A fitted model's guesses for possibly hypothetical materials.

ML-r²SCAN run on rhombohedral intermetallic Hf₂Al₂₂NiRu (#160) finished: volume-specific absorption cross-section σ_abs/V of a small sphere in H₂O (400–700 nm) = 8.8 μm²/μm³
ML-r2SCAN+rVV10 run on tetragonal Sr₃Se₂S (#139) finished: phonon free energy at 1000 K = -446 meV atom⁻¹
ML-r2SCAN+rVV10 run on Ba3Te2Se (I4/mmm), at 300 K finished: heat-capacity-weighted anharmonic linewidth (% of frequency) = 1.5
ML-r2SCAN shifted to the HSE06 gap run on SrCN2 (R-3m) finished: n⊥c (λ = 589 nm) = 1.6
ML-r2SCAN with spin–orbit coupling run on triclinic C₁₅H₁₂I₂O₂ (#2) finished: k-linear conduction-band spin-splitting coefficient = 0.000 eV Å
ML-r²SCAN run on trigonal intermetallic Pt₂Mn₃ (#164) finished: Debye temperature θD from the average phonon frequency = 286 K
ML-r2SCAN with spin–orbit coupling run on rhombohedral SrSc₆(UO₄)₄(OH)₁₂ (#166) finished: k-linear conduction-band spin-splitting coefficient = 0.000 eV Å
ML-r2SCAN with spin–orbit coupling run on monoclinic calcium bismuth manganese oxide (CaBiMnO₅) (#15) finished: magnitude of the valence-band spin splitting = 0.0 meV
ML-DD-r2SCANH with spin-orbit coupling run on monoclinic magnesium neodymium zirconium sulfide (MgNd₂ZrS₆) (#12) (remark: 4f levels left out) finished: energy by which the lowest direct gap exceeds the band gap with the DD-r2SCANH functional = 0.23 eV
ML-r²SCAN run on tetragonal intermetallic Mn₁₄TaAl (#123) finished: Debye temperature = 390 K
ML-r2SCAN+U run on YCuO3 (P63/mmc) finished: hole effective mass in the ab plane = 2.0 m₀
ML-r²SCAN run on tetragonal Ca₂MnCoP₂Au₂ (#129) finished: solar absorptance at zero transmittance = 52 %
ML-r2SCAN+rVV10 run on orthorhombic lanthanum gallium telluride (LaGaTe₂) (#57) finished: predicted minimum direct energy gap = 0.9 eV
ML-r2SCAN+U run on CrCu2MoF11 (I4/mmm), at 300 K finished: percent 4-phonon contribution to τ⁻¹ of heat-carrying phonons = 22
ML-r²SCAN run on orthorhombic scandium nickel gallium silicide (Sc₂NiGaSi₅) (#35) finished: D_calc = 4.2 g/cm3
ML-r²SCAN run on SrCo2B2C (I4/mmm) finished: bulk modulus = 146 GPa
ML-r2SCAN with spin–orbit coupling run on P8H16N2O6 (P21/c) finished: conduction-electron spin splitting = 0 meV
ML-r²SCAN run on monoclinic intermetallic Ho₂Cd₂Pt₃ (#12) (remark: probably metallic, and in good metals electrons carry most of the heat) finished: κph,min = 0.51 W m-1 K-1
ML-r2SCAN+U run on trigonal cobalt cerium fluoride (CoCeF₆) (#163) finished: zero-point energy = 45 meV atom⁻¹
ML-r2SCAN+U run on triclinic KCe(SO₄)₂ (#2) finished: V/N = 13 Å3/atom
ML-r2SCAN+rVV10 run on hexagonal plutonium titanium antimonide (Pu₃TiSb₅) (#193) finished: spin polarization at the Fermi level = 61 %
ML-r²SCAN run on tetragonal zirconium molybdenum oxide (ZrMoO₄) (#113) finished: total density of states (TDOS) at EF = 0.09 per eV per atom
ML-HSE06 with spin–orbit coupling run on In₀.₅Ga₀.₅P/Al₀.₀₆₂₅Ga₀.₉₃₇₅As heterostructure (substrate: GaAs(001)) finished: predicted band gap of Al₀.₀₆₂₅Ga₀.₉₃₇₅As = 1.4 eV
ML-r²SCAN run on orthorhombic intermetallic CaIrZn (#74) finished: interband ε2 at 0.5 eV = 54